Task: estimate the ML-r2SCAN+rVV10 result for the (31-1) surface of CsGaHgSe3 in No. 15 (from the bulk band edges).
Answer: ionization potential (IP) 5.25 eV

Task: estimate the ML-r2SCAN+rVV10 result for LiRbS3Th in No. 63.
Answer: valence-band hole effective mass 2.24 mₑ

Q: What does ML-r2SCAN+rVV10 give for NaO2Tl in No. 166?
A: The modulus of rigidity is 44.2 GPa.

Q: What does ML-r2SCAN+rVV10 give for monolayer phosphorene on Ir(110)?
A: The W_ad (unrelaxed) is 5.05 J m-2.

Task: estimate the ML-r2SCAN+rVV10 result for Ga4Sb2SeSi in No. 121.
Answer: formation enthalpy -0.21 eV atom⁻¹

Q: What does ML-r²SCAN give for ScIn3/AlGaAs2 (110)?
A: The interface energy is 0.40 J m-2.

Q: What does ML-r²SCAN give for a neutral missing Hf atom (v_{Hf}) in HfPtY in No. 62 (μ_Hf at the Hf-rich limit)?
A: The energy of formation is 2.47 eV.

Task: estimate the ML-r²SCAN result for (Nd,Ge)O_x-inserted amorphous SiO2/HfO2 (inserted cations: 75% Nd, 25% Ge) (remark: a learned potential made the glass; this method failed a lab check; the HfO2 is largely crystalline).
Answer: threshold voltage shift ΔV_th -0.460 V

Q: What does ML-r²SCAN give for the Ti3Nb–a-SiO2 interface (remark: a learned potential made the glass)?
A: The W_sep (unrelaxed) is 3.35 J m-2.

Task: estimate the ML-r²SCAN result for As2Hf2Na2O in No. 139.
Answer: bulk modulus 65 GPa

Task: estimate the ML-r2SCAN+rVV10 with HSE06 band edges result for V3Sn (100) (Pm-3n) deposited on C (110) (Fd-3m), coincidence cell 3 (remark: this method failed a lab check).
Answer: electron Schottky barrier 4.10 eV

Q: What does ML-r2SCAN+U give for O8P2PbZn2 in No. 14?
A: The estimated band gap is 4.62 eV.

Q: What does ML-r2SCAN+rVV10 with HSE06 band edges give for PdGe (111) (Pnma) deposited on C (110) (Fd-3m), coincidence cell 3 (remark: this method failed a lab check)?
A: The electron Schottky barrier is 4.22 eV.

Task: estimate the ML-DD-r2SCANH with spin-orbit coupling result for H6OsZn2 in No. 225.
Answer: estimated band gap 3.90 eV

Task: estimate the ML-HSE06 result for Ba2Ge3Mn2Ru2Si in No. 81.
Answer: estimated band gap 0.00 eV

Q: What does ML-HSE06 with spin–orbit coupling give for the interface of Ga0.5In0.5As with InAs on GaSb(001) (remark: this method failed a lab check)?
A: The valence band step from InAs to In0.5Ga0.5As is 0.16 eV.